Calculated results with some random noise added

monoclinic HfO2 (P21/c), complex of sulfur substituting for oxygen and a F_i interstitial by approximate HSE06 (remark: S_O–F_i(+3) can rearrange into a lower defect; S_O–F_i can rearrange into a lower defect; the host may rearrange around S_O–F_i(+3)) -> position of the +3/+2 level above the VBM 1.5 eV